Output of a DFT surrogate for real and hypothetical materials (not simulated directly)

We ran ML-r2SCAN meta-GGA on Tb2Sc3Ge5 (Ibam) and found that its ε_2^inter(1.5 eV) is 20.4. When C2/m CoGe (001)/P6_3/mmc Ru (0001) is calculated with ML-r²SCAN+rVV10, the contact potential difference is -0.83 eV. We ran ML-r2SCAN meta-GGA on Nd2ZnFeRh (P4/mbm) and found that its R at the reflectance dip is 51.3 %. When Mg2CoP2 (Pbam) is calculated with ML-r2SCAN meta-GGA, the largest atom-resolved magnetic moment is 1.09 Bohr magnetons.